a-SiB:H (67 at.% Si, 23 at.% B and 10 at.% H, 1.946 g/cm3) by ML-r2SCAN+rVV10 (remark: a learned potential made the glass) -> energy of formation from the elements 0.32 eV atom⁻¹
amorphous zinc-tellurium-sulfur (11 at.% Zn, 84 at.% Te and 5 at.% S) by ML-r2SCAN+rVV10 (remark: a learned potential made the glass) -> mass per unit volume 5.56 g/cm^3
Co2Cr (space group Pnma), (012)-oriented surface by ML-DFT (r2SCAN) -> surface formation energy 2.51 J/m^2
CrFe2Co9As12 (space group Aea2) by ML-DFT (r2SCAN) -> estimated bandgap 0.00 eV
BaMnSc2S5 (space group Pnma), S migration by the vacancy mechanism, charge: -2, path: the easiest by ML-HSE06 on a learned potential's paths -> barrier height for migration 1.00 eV
AlNb3O9 (space group P2_1/m) by ML-HSE06 with spin-orbit coupling where it matters, over all directions -> electron effective mass 1.35 mₑ
Nb4CN3 (space group R-3m), (01-18)-oriented surface by ML-DFT (r2SCAN) -> N adsorption energy (r2SCAN) -0.55 eV
ZnxCd1−xTe (x = 0.5625)/ZnxCd1−xTe (x = 0.75) heterojunction, (001) orientation, at the in-plane lattice constant of GaAs0.5Sb0.5 by ML-HSE06 + spin-orbit coupling (remark: this method failed a lab check) -> VBO (first layer − the second layer) 0.05 eV
BaCrNb2N4 (space group Cmcm) by ML-DFT (r2SCAN) -> heat of formation -1.03 eV atom⁻¹
WMoSe2S2 (space group P-6m2), neutral Se-site vacancy, at the Se-rich extreme by ML-DFT (r2SCAN) -> defect formation enthalpy ΔH_f 2.78 eV
In6H4C7S12 (space group Cmm2) by ML-hybrid DFT (HSE06) -> estimated bandgap 1.95 eV
NaY2PS2 (space group P-3m1) by ML-DFT (r2SCAN) -> compression modulus 60 GPa
a-La22.6Zr15.7O54.3N7.4 by ML-DFT (r2SCAN) (remark: a learned potential made the glass) -> static relative permittivity ε_r 25.8
single-layer InSe contacted by Cr (110) by ML-r2SCAN+rVV10 with HSE06 band edges (remark: this method failed a lab check) -> Schottky barrier height for electrons 0.93 eV
Sc6BS5 (space group C2/m) by ML-DFT (r2SCAN) -> modulus of rigidity (G) 72 GPa
La(111) on ThO2(111) (fluorite structure) by ML-r2SCAN+rVV10 with HSE06 band edges -> Schottky barrier height for electrons 1.36 eV
single-layer WSe2 with an amorphous Y0.9Si0.1O1.33N0.15 overlayer by ML-r2SCAN with hybrid band edges (remark: a learned potential made the glass; this method failed a lab check) -> electron tunneling barrier 2.70 eV
Al2ZnO4 (space group Pnma) by ML-r2SCANh -> ε_s 11.4
single-layer PdS2 contacted by TiTe2 by ML-r2SCAN+rVV10 -> unrelaxed work of adhesion 0.27 J/m^2
PtYAl (space group F-43m) by ML-DFT (r2SCAN) -> estimated bandgap 0.00 eV
Rh3V (space group Pmma), (001)-oriented surface by ML-DFT (r2SCAN) -> vacuum work function 4.85 eV
amorphous Ge24Si14Sb8Te29Se25 by ML-hybrid DFT (HSE06) (remark: a learned potential made the glass) -> estimated energy gap excluding band tails 1.66 eV
4H-SiC with an amorphous Lu0.6Hf0.4O1.24N0.31 overlayer by ML-r2SCAN with hybrid band edges (remark: a learned potential made the glass; this method failed a lab check) -> electron tunneling barrier 0.16 eV
Ru3SeS5 (space group P2_12_12_1) by ML-DFT (r2SCAN) -> isotope-pure κ_ph at T = 300 K, averaged over directions (BTE, r2SCAN) 17.8 W m-1 K-1
a-Ba32.2Zn7.9Hf6.5O53.3 by ML-r2SCAN+rVV10 (remark: a learned potential made the glass) -> energy of formation from the elements -2.89 eV atom⁻¹
Ni2Al3 (space group P4132) by ML-DFT (r2SCAN) (remark: without LO-TO splitting) -> highest phonon wavenumber at q = 0 (without LO–TO splitting) 406 cm^-1
Cs2TlGe3F9 (space group P1), at 300 K by ML-DFT (r2SCAN) -> monoisotopic lattice thermal conductivity 0.40 W m-1 K-1
Sc(0001) on TiSi-ended Ti5Si3(0001) (Mn5Si3 structure) by ML-r2SCAN+rVV10 (remark: this method failed a lab check) -> work of separation 3.30 J/m^2
In0.1875Al0.375Ga0.4375As/InxAl1−xAs (x = 0.625) heterojunction, (001) orientation, at the in-plane lattice constant of GaAs by ML-HSE06 + spin-orbit coupling (remark: this method failed a lab check) -> VBO (first layer − the second layer) -0.15 eV
ScZn on In2AsP(001) by ML-DFT (r2SCAN) -> specific interface energy γ_i -0.88 J/m^2
hexagonal NbAu2 (11-20)/hexagonal CdS (10-10) Schottky contact by ML-r2SCAN+rVV10 with HSE06 band edges (remark: this method failed a lab check) -> Schottky barrier height for electrons 0.39 eV
rubidium tetrafluoroaluminate (space group P4/mbm) by ML-r2SCAN+rVV10 -> compression modulus 59 GPa